TaTi2W2CrC6 in R3m by ML-r2SCAN → estimated band gap Eg 0.00 eV
MgAs3Zn6 in P21/m by ML-r2SCAN → estimated band gap Eg 0.00 eV
MoSi15F64 in P-43m by ML-r2SCAN+D4 → estimated band gap Eg 2.08 eV
Y3InAs4O16 in P-6c2 by ML-PBEsol → estimated band gap Eg 2.97 eV
IrPtGa4 in P4/mmm by ML-r2SCAN → estimated band gap Eg 0.00 eV
NaHgSI in P212121 by ML-r2SCAN+rVV10 → estimated band gap Eg 2.69 eV
SrY5S6 in C2/m by ML-r2SCAN+rVV10 → estimated band gap Eg 0.00 eV
Y3Sb2As4S12 in P21/m by ML-r2SCAN → estimated band gap Eg 0.00 eV